Machine-learning estimates, not calculations

Within ML-predicted HSE06, the Re_Hf-Cu_i pair in monoclinic HfO2 (space group P21/c) (remark: shallow levels aren't counted) is found to have a -1/-2 thermodynamic level below the CBM of 0.67 eV.